# Predictions of a model fitted to DFT for known or invented materials

At the ML-r²SCAN+rVV10 level, NaAlS₂ in I4̄2d (remark: without LO-TO splitting) shows a highest Γ-point phonon frequency of 464 cm^-1.

According to ML-r²SCAN+rVV10, Rb₂Hg₃S₄ in Ibam (remark: without LO-TO splitting) has a highest Γ-point phonon frequency of 351 cm^-1.

At the ML-r²SCAN+rVV10 level, Rb₂HfH₆ in Fm3̄m (remark: without LO-TO splitting) shows a highest Γ-point phonon frequency of 1685 cm^-1.

According to ML-r2SCAN, Dy₄Bi₈Se₃S₉ in P4/mmm (remark: without LO-TO splitting) has a highest Γ-point phonon frequency of 288 cm^-1.

According to ML-r²SCAN+rVV10, Rb₂K₂ZnSb₂ in R3̄m (remark: without LO-TO splitting) has a highest Γ-point phonon frequency of 271 cm^-1.

According to ML-r²SCAN+rVV10, ZrGe₂BrN₂ in P1 (remark: without LO-TO splitting) has a highest Γ-point phonon frequency of 775 cm^-1.

At the ML-r²SCAN+rVV10 level, CaZn₂S₃ in Cmcm (remark: without LO-TO splitting) shows a highest Γ-point phonon frequency of 372 cm^-1.

At the ML-r2SCAN level, Cu₂SiO₃(O₂) in P2/c (remark: without LO-TO splitting) shows a highest Γ-point phonon frequency of 1016 cm^-1.